Formula, Symmetry, Method, Remark, Result
Na₀.₅Ag₀.₅TaO₃/K₀.₅Na₀.₅NbO₃ interface on a (001) NaSbO₃ substrate, -, an ML model of a dielectric-dependent hybrid+SOC, this method failed a lab check, barrier height for holes going from Na₀.₅Ag₀.₅TaO₃ to K₀.₅Na₀.₅NbO₃ 0.7 eV
Tl₂OsCl₂F₄, "C2/m, No. 12", ML-DFT (r2SCAN), -, electron effective mass m* 24 m₀